Predictions of a model fitted to DFT for real and hypothetical materials (not simulated directly).

ML-r2SCAN+rVV10 with HSE06 band edges run on tetragonal PbTiO3(100)/YScO3(100) heterostructure finished: valence-band edge of the film above that of the substrate = 0.80 eV
ML-r2SCAN+rVV10 run on a-Si0.58Al0.37Ge0.05O1.81 (remark: a learned potential made the glass) finished: ρ = 2.53 g/cm^3
ML-r2SCAN+rVV10 run on La2YSbSe6 (space group P21/c) (remark: without LO-TO splitting) finished: top zone-centre optical mode = 214 cm⁻¹
ML-r2SCAN run on La14Mo5O36 (space group C2) finished: r2SCAN electronic dielectric constant = 4.37